* CoSeCl in C2/m, monoclinic: ML-r2SCAN+rVV10 average electron effective mass 0.90 m_e
* ZnRuO$_4$ in Pbcn, orthorhombic: ML-r²SCAN average electron effective mass 2.72 m_e
* Cu2CdSiTe2S2 in Fmm2: ML-r²SCAN average electron effective mass 0.219 m_e
* Ti(SO3)2 in P212121: ML-r²SCAN average electron effective mass 3.7 m_e
* CsGaP3RhSe2S6 in P-1: ML-r2SCAN+rVV10 average electron effective mass 1.57 m_e
* C5Br9CdClN2Se3 in P-1, triclinic: ML-r2SCAN+rVV10 average electron effective mass 3.6 m_e
* C$_8$H$_6$Cl$_3$NO in Pc, monoclinic: ML-r2SCAN+rVV10 average electron effective mass 5.3 m_e
* RbGeICl$_2$ in Cm, monoclinic: ML-r2SCAN+rVV10 average electron effective mass 0.257 m_e
* Zn$_7$CoSe$_8$ in F$\bar{4}$3m, cubic: ML-r²SCAN average electron effective mass 2.26 m_e
* Rb$_3$La(PO$_4$)$_2$ in P$\bar{3}$m1, trigonal: ML-r²SCAN average electron effective mass 2.49 m_e
* Rb$_4$HfBr$_7$ in C2/m, monoclinic: ML-r2SCAN+U average electron effective mass 6.0 m_e
* Nb$_2$Al$_2$InRuO$_{10}$ in P$\bar{1}$, triclinic: ML-r2SCAN+rVV10 average electron effective mass 4.1 m_e
* Tl$_4$ScIn$_3$S$_8$ in Cc, monoclinic: ML-HSE06 + spin-orbit coupling average electron effective mass 0.70 m_e
* Y21Cr3CoWS3O42 in P21/c: ML-r²SCAN average electron effective mass 16.5 m_e
* Mg$_5$NiO$_6$ in C2/m, monoclinic: ML-r2SCAN+rVV10 average electron effective mass 14.5 m_e
* K$_7$Fe$_3$O$_8$ in P$\bar{1}$, triclinic: ML-r²SCAN average electron effective mass 0.66 m_e